Estimates, from a fitted model

For each compound: ML-estimated Young's modulus [GPa]; ML-estimated thermal conductivity [W m⁻¹ K⁻¹]
W2N, 385 28.5
Ca4Ta2O9 (calcium tantalum oxide), 176 3.70
VYWC3 (vanadium yttrium tungsten carbide), 364 12.0
Ni6P, 202 24.9
HfTaTiVMoN5, 409 7.6
CsNa2YbP2O8 (P-3m1), 90 2.83
SrGaSb (strontium gallium antimonide), 61 1.96
intermetallic Hf0.24Ti0.76, 117 17.7
Zr0.3Ti0.7C0.96 (zirconium titanium carbide), 428 33.8
VNbGe4 (vanadium niobium germanide), 266 11.6
Mo5GeB2, 361 22.0
Ti2Nb15Al3As11 (titanium niobium aluminum arsenide), 222 5.7
V3Ir(GeN)3, 238 5.5
SrCr2AsNa, 69 3.16
Hf0.46Zr0.54B2 (hafnium zirconium boride), 535 116
CoC2 (cobalt carbide), 310 37.2
La0.3Ho2.7NbO7 (lanthanum holmium niobium oxide), 194 0.91
ZrNiSbRuCo, 192 9.1
TiVNbCrN5O, 285 5.7
Er0.667Yb0.627Eu0.04Lu0.667Si2O7 (C2/m), 189 4.36
Fe3NiP8 (iron nickel phosphide), 311 15.1
C3MnTa4, 352 26.4
intermetallic CaPb2, 37.3 22.8
GaFe3C (Pm-3m), 247 7.7